## Au(001) on LaPO4(010) (monazite structure)
ML-r2SCAN+rVV10 results
remark: this method failed a lab check
ideal work of separation (W_sep): 0.5 J m-2

## In(101) on SrF2(111) (fluorite structure)
ML-r2SCAN+rVV10 results
remark: this method failed a lab check
ideal work of separation (W_sep): 0.3 J m-2

## Al-terminated 211 MAX-type Ti₂AlN(0001) covered by Ru(0001)
ML-r2SCAN+rVV10 results
remark: this method failed a lab check
ideal work of separation (W_sep): 4.8 J m-2

## Cr(110) on B-ended ZrB2(0001) (aluminium diboride structure)
ML-r2SCAN+rVV10 results
remark: this method failed a lab check
ideal work of separation (W_sep): 5.8 J m-2

## V-terminated A15-type V₃Si(001) covered by Pd(001)
ML-r2SCAN+rVV10 results
remark: this method failed a lab check
ideal work of separation (W_sep): 5.0 J m-2

## Sc-terminated aluminium diboride-type ScB₂(0001) covered by Au(001)
ML-r2SCAN+rVV10 results
remark: this method failed a lab check
ideal work of separation (W_sep): 4.1 J m-2

## rock salt-type NaF(110) covered by Cu(111)
ML-r2SCAN+rVV10 results
remark: this method failed a lab check
ideal work of separation (W_sep): 0.5 J m-2

## molybdite-type MoO₃(100) covered by Bi(0001)
ML-r2SCAN+rVV10 results
remark: this method failed a lab check
ideal work of separation (W_sep): 0.4 J m-2

## BaO-terminated cubic perovskite-type BaTiO₃(001) covered by Cr(110)
ML-r2SCAN+rVV10 results
remark: this method failed a lab check
ideal work of separation (W_sep): 0.8 J m-2

## ζ-Fe2N-type V₂C(111) covered by CuZn(110)
ML-r2SCAN+rVV10 results
remark: this method failed a lab check
ideal work of separation (W_sep): 3.0 J m-2

## SiO₂(110) (rutile type) covered by Ti(0001)
ML-r2SCAN+rVV10 results
remark: this method failed a lab check
ideal work of separation (W_sep): 2.5 J m-2

## B-terminated aluminium diboride-type HfB₂(0001) covered by Re(0001)
ML-r2SCAN+rVV10 results
remark: this method failed a lab check
ideal work of separation (W_sep): 5.6 J m-2

## Cu(001) on LaInO3(001) (orthorhombic perovskite structure)
ML-r2SCAN+rVV10 results
remark: this method failed a lab check
ideal work of separation (W_sep): 1.5 J m-2

## Hf-terminated aluminium diboride-type HfB₂(0001) covered by Ni(001)
ML-r2SCAN+rVV10 results
remark: this method failed a lab check
ideal work of separation (W_sep): 5.5 J m-2

## Rh(001) on MgF2(100) (rutile structure)
ML-r2SCAN+rVV10 results
remark: this method failed a lab check
ideal work of separation (W_sep): 0.5 J m-2

## Bi(0001) on Pt2Si(100) (ThH2 structure)
ML-r2SCAN+rVV10 results
remark: this method failed a lab check
ideal work of separation (W_sep): 1.3 J m-2

## andalusite-type Al₂SiO₅(001) covered by Tl(0001)
ML-r2SCAN+rVV10 results
remark: this method failed a lab check
ideal work of separation (W_sep): 0.5 J m-2

## Sb(0001) on Ti-ended Ti2SC(0001) (211 MAX structure)
ML-r2SCAN+rVV10 results
remark: this method failed a lab check
ideal work of separation (W_sep): 2.2 J m-2

## Co(0001) on KTaO3(110) (cubic perovskite structure)
ML-r2SCAN+rVV10 results
remark: this method failed a lab check
ideal work of separation (W_sep): 1.1 J m-2

## Sc-terminated aluminium diboride-type ScB₂(0001) covered by Pt(001)
ML-r2SCAN+rVV10 results
remark: this method failed a lab check
ideal work of separation (W_sep): 5.7 J m-2

## FeSi-type RhSi(001) covered by Nb(110)
ML-r2SCAN+rVV10 results
remark: this method failed a lab check
ideal work of separation (W_sep): 4.1 J m-2

## N-terminated ε-Fe2N-type Ta₂N(0001) covered by RuAl(110)
ML-r2SCAN+rVV10 results
remark: this method failed a lab check
ideal work of separation (W_sep): 2.9 J m-2

## Zn(0001) on SnO2(110) (rutile structure)
ML-r2SCAN+rVV10 results
remark: this method failed a lab check
ideal work of separation (W_sep): 1.1 J m-2

## C40-type TaSi₂(0001) covered by Ca(111)
ML-r2SCAN+rVV10 results
remark: this method failed a lab check
ideal work of separation (W_sep): 2.1 J m-2